# Estimates from a network trained on simulations for possibly hypothetical materials (not simulated directly)

[ML-DFT-r2SCAN] TmAgSi (Cmcm): daylight through a 10 nm film = 23.1 %
[ML-DFT-r2SCAN] Ni9Zn2Sb (P4/mmm): universal anisotropy index = 0.87